In place of calculations or measurements, all entries below give a machine-learned model's estimate of what the named method would yield. Some random noise has been added.

Within ML-estimated HSE06, the binding energy (neutral pair relative to its separate neutral parts, positive if bound) for one Ni atom in an interstitial position directly beside one N atom in an interstitial position in β-Ga2O3 comes to 4.27 eV.
ML-estimated HSE06 | a complex of an extra Pd atom between lattice sites and Te at a site normally held by O at nearest-neighbour separation in TiO2 (P42/mnm) | pairing energy (isolated neutral defects minus neutral pair, positive if bound) | -0.2 eV
Applied to fluorite CeO2 with vanadium at a site normally held by Ce sitting right next to Bi at a site normally held by O, ML-estimated HSE06 gives the binding energy (separated minus paired, all defects neutral) as about 4.7 eV.
Using ML-estimated HSE06, we find that the pair binding energy (energy of the isolated neutral defects minus that of the neutral pair) for the Cl interstitial directly beside an extra Al atom between lattice sites in hexagonal La2O3 is about 4.4 eV.
